Machine-learning estimates, not calculations

ML-estimated r²SCAN+rVV10 predicts that the cubic Cu₂O(111)/cubic ZnRh₂O₄(111) interface has a W_sep of 1.68 J/m².
ML-estimated r²SCAN+rVV10 gives the cubic NbRh₃(110)/cubic NbIr₃(110) interface a W_sep of 7.15 J/m².
ML-estimated r²SCAN+rVV10 predicts that F-43m ScPdSb(110) on I4/mmm Na3PaF8(110) has a W_sep of 0.97 J/m².
ML-estimated r²SCAN+rVV10 gives the rhombohedral MgPSe₃(0001)/cubic KBr(100) interface a W_sep of 0.21 J/m².
ML-estimated r²SCAN+rVV10 predicts that the cubic V₃Si(100)/cubic VIr₃(111) interface has a W_sep of 5.27 J/m².
ML-estimated r²SCAN+rVV10 gives the trigonal Ti₃O(0001)/trigonal V₆C₅(0001) interface a W_sep of 6.57 J/m².
ML-estimated r²SCAN+rVV10 gives the hexagonal Co(10-10)/cubic ZrMo₂(110) interface a W_sep of 4.41 J/m².
ML-estimated r²SCAN+rVV10 predicts that Pm-3m ScPd3(110) on Fm-3m ThO2(110) (remark: this method failed a lab check: work of separation) has a W_sep of 2.14 J/m².